compound  space group  method  imaginary part of the dielectric constant due to interband transitions at 2 eV
Y2Ru3Zn5  I-43m  ML-DFT-r2SCAN  22.9
Ag8ZnGa2  C2/m  ML-DFT-r2SCAN  11.5
Ca2Pt4CuSb  R-3m  ML-DFT-r2SCAN  16.6
Mg3Ni2PtIn3  P-62m  ML-DFT-r2SCAN  17.4
Ra5Nb5O17  Pnnm  ML-DFT-r2SCAN  0.169
Zn4AlGe  C2/c  ML-DFT-r2SCAN  32.5
PdNi6Ga  Fmmm  ML-DFT-r2SCAN  19.8
LaY2AlO  P4/mmm  ML-DFT-r2SCAN  22.2
Ti2NbC6  C2/m  ML-r²SCAN+rVV10  12.4
La2Rh2Si  C2/c  ML-DFT-r2SCAN  20.4
La2Ir4ZnGe3  P-4m2  ML-DFT-r2SCAN  18.9
Ti2NbAl5  P4/mbm  ML-DFT-r2SCAN  20.4
Ni13Ir8Al2B6  Fm-3m  ML-DFT-r2SCAN  19.2
SrMg3Rh2  P6/mmm  ML-DFT-r2SCAN  13.4
Ba2Tm7Mg14Zr  P4/nmm  ML-DFT-r2SCAN  16.3
ErV2Ga4  I4/mmm  ML-DFT-r2SCAN  21.9
Ti3Ta2Mn3  R3  ML-DFT-r2SCAN  27.0
CoTi2NbS6  R-3  ML-DFT-r2SCAN  9.4
Ba3Sr9AlIn8Ga3  P4/mmm  ML-DFT-r2SCAN  15.0
Y2ScGa2  Immm  ML-DFT-r2SCAN  13.5
HfPdMg4  F-43m  ML-DFT-r2SCAN  20.6
U2NbFeSe4  P42/mnm  ML-r²SCAN+rVV10  10.6
TiAl42Si2Sn14Ge21  P3m1  ML-DFT-r2SCAN  14.8
Ba2NiCuIn6  R-3m  ML-DFT-r2SCAN  23.2